Learned estimates of DFT results for real and hypothetical materials

ML-r²SCAN run on Ga2SeS2 [P-3m1], (0001) surface finished: surface energy σ = 0.0 J/m²
ML-r2SCAN+rVV10 with HSE06 band edges run on C2/m NbTe2(20-1) on R-3m Ba3Nb2O8(0001), fit 2 (remark: this method failed a lab check) finished: n-SBH = 4.9 eV
ML-r2SCAN+rVV10 run on Rb6GaSb3 [P2_1/m, monoclinic], V_Sb^{×} center, Sb-rich finished: formation energy E_f = 2.5 eV
ML-r2SCAN+rVV10 run on amorphous boron yttrium silicon oxide (B0.38Y0.36Si0.26O1.63) (remark: a learned potential made the glass) finished: E_form = -3.2 eV atom⁻¹
ML-r²SCAN run on Gd3InS6 [Pnnm, orthorhombic] finished: r2SCAN electronic dielectric constant = 7.6
ML-HSE06 with spin–orbit coupling run on interface of Al0.75In0.25P with GaP0.875As0.125, pseudomorphic on GaAs(001) (remark: this method failed a lab check) finished: Ev(In0.25Al0.75P) - Ev(GaAs0.125P0.875) = -0.6 eV
ML-r2SCAN+rVV10 run on amorphous Zr59Sr31La10 oxide (remark: a learned potential made the glass) finished: gravimetric density = 5.1 g/cc
ML-HSE06 run on Cs2CrTe4 [I4/mmm, tetragonal] finished: estimated E_gap = 0.0 eV
ML-r²SCAN run on Ti8Co3CuNiN3 [R-3m, rhombohedral] finished: compression modulus = 185 GPa
ML-HSE06 run on MnSn2NbO8 [Cmmm, orthorhombic] finished: clamped-ion dielectric permittivity ε(∞) = 4.7
ML-r2SCAN+rVV10 with HSE06 band edges run on CaTiO3(100) on RbDyO2(10-14) (remark: 4f levels left out) finished: Ev(CaTiO3) - Ev(RbDyO2) = -0.8 eV
ML-r2SCAN+U run on CuUO4 [Pca2_1, orthorhombic] finished: compression modulus = 120 GPa
ML-HSE06 run on B6N6F10 [C2/c, monoclinic] finished: estimated E_gap = 3.4 eV
ML-r2SCAN+rVV10 with HSE06 band edges run on SiTe2(01-11)/Te2SO7(110) stack (remark: this method failed a lab check) finished: n-SBH = 2.0 eV
ML-r2SCAN, from the Fermi surface run on Fe4GaS8 [F-43m, cubic] finished: average plasma frequency = 1.5 eV
ML-r2SCAN+rVV10 run on TaNb2Bi [P2_1/c, monoclinic] finished: formation enthalpy = 0.0 eV atom⁻¹
ML-r²SCAN run on AgAl2SbS2 [I-4m2] finished: formation enthalpy = -0.6 eV atom⁻¹
an ML model of a dielectric-dependent hybrid with spin–orbit coupling run on interface of β-Ga1.25Al0.75O3 with β-Al0.25In0.5Ga1.25O3, pseudomorphic on β-AlGaO3(−201) (remark: this method failed a lab check) finished: Ec(β-Al0.25In0.5Ga1.25O3) - Ec(β-Al0.75Ga1.25O3) = -0.8 eV
ML-r2SCAN+U+rVV10 and HSE06 run on Cs2MnF5·H2O [Cmcm, orthorhombic] finished: ε(0) = 6.1
ML-r²SCAN run on LuY3Ti4O14 [R-3m, rhombohedral], (0001) facet finished: ΔE_ads(NH3) at the r²SCAN level = -1.2 eV
ML-r2SCAN with HSE06's shift run on amorphous bismuth zirconium aluminum oxide (Bi0.67Zr0.18Al0.15O1.59) (remark: a learned potential made the glass; this method failed a lab check) finished: estimated Tauc gap = 3.3 eV
an ML model of the study of a defect (r2SCAN, against HSE06's band edges, with one trapped carrier's self-interaction removed) run on ZnGeO3 [Pnma], Br on Ge's site (remark: further charges may be stable) finished: ΔHf of the defect at EF = E_VBM + Eg/2 in its most favorable growth limit = 6.2 eV
ML-r2SCAN+rVV10 run on Ba4Bi6Se13 [P2_1/m, monoclinic] finished: formation enthalpy = -1.1 eV atom⁻¹
ML-r2SCAN+rVV10 with HSE06 band edges run on δ-NbN(100)/SrHfO3(010) stack (remark: this method failed a lab check) finished: n-SBH = 1.3 eV